README: all listed values are machine-learned estimates of what the stated method would give and should not be cited as calculations or measurements. Some random noise has been added.

If ML-predicted r2SCAN is used for an interface between PdSi (MnP type) and SiGe(110) containing a single vanadium interstitial (remark: an idealized interface), the resulting interface segregation energy is -2.01 eV.
Within ML-predicted r2SCAN, the interfacial segregation energy for interstitial Zn at an interface site in the Pd5In3 (relaxed from COD 1539292)/Si(111) stack (remark: an idealized interface) comes to about -1.78 eV.
Going by ML-predicted r2SCAN, the bulk-to-interface transfer energy (dopant energy at the best interface site minus that in the semiconductor) for Ga substituting for Si at the interface of SiGe(110) with an overlayer of LaSi2 (remark: an idealized interface) should be about -0.6 eV.
For ZrNi3 on Si(001) with interstitial vanadium at the interface (remark: an idealized interface), the ML-predicted r2SCAN interface segregation energy is -2.00 eV.
The ML-predicted r2SCAN number for the segregation energy per atom (most stable interface position minus a position inside the semiconductor) of a substitutional S atom at the plane of contact between LaOs2 (relaxed from COD 1537874) and Si(111) (remark: an idealized interface) is -3.1 eV.
The dopant segregation energy that ML-predicted r2SCAN assigns to Sb on Ge(001) with the Pt_i defect at the interface (remark: an idealized interface) is -1.9 eV.
Applied to one Mn atom in an interstitial position at the plane of contact between Mo3Si and Ge(111) (remark: an idealized interface), ML-predicted r2SCAN gives the interface segregation energy as about -3.7 eV.
The ML-predicted r2SCAN value of the segregation energy for the Ag_i defect at the interface between amorphous TiO2 and Ge(001) (remark: an idealized interface; a learned potential made the glass) is -2.4 eV.
Applied to Ti at an interstitial site sitting between the Lu film and the SiGe(001) surface (remark: an idealized interface), ML-predicted r2SCAN gives the segregation energy (minimum dopant energy over interface sites minus its energy within the semiconductor) as about -0.9 eV.
Our ML-predicted r2SCAN estimate of the segregation energy per atom (most stable interface position minus a position inside the semiconductor) for Te on a host lattice site in the interfacial region of Mn5Ge3/SiGe(110) (remark: an idealized interface) is -1.94 eV.
Turning to an interstitial Ni atom at the interface that Si(001) forms with LaZn (remark: an idealized interface), the ML-predicted r2SCAN segregation energy (final minus initial energy as the dopant leaves the semiconductor interior for the best interface site) amounts to -1.9 eV.
ML-predicted r2SCAN | LaB6 on Si(001) with Sb on a host lattice site at the interface (remark: an idealized interface) | dopant segregation energy | -1.76 eV
Applied to one Mg atom in place of a host Si atom placed at the WGe2-on-Si(110) interface (remark: an idealized interface), ML-predicted r2SCAN gives the segregation energy (dopant energy at the best interface site minus that inside the semiconductor) as about -2.2 eV.
If ML-predicted r2SCAN is used for a single Te atom replacing Si at the interface of IrGa (relaxed from COD 1523837) on Si(111) (remark: an idealized interface), the resulting bulk-to-interface segregation energy is about -2.11 eV.
With exchange and correlation described by ML-predicted r2SCAN, the segregation energy (negative when the best interface site is more stable than a site inside the semiconductor) for one B atom in place of a host Si atom at the interface that Si(001) forms with La2Ni3 (remark: an idealized interface) is -1.2 eV.
Within the ML-predicted r2SCAN approximation, the dopant segregation energy for Zn at an interstitial site at the Si(110) face beneath a layer of CoSi2 (fluorite type) (remark: an idealized interface) takes the value about -1.9 eV.
For a single Mn interstitial at the junction of Mo and Si(111) (remark: an idealized interface), the ML-predicted r2SCAN bulk-to-interface segregation energy is about -1.8 eV.
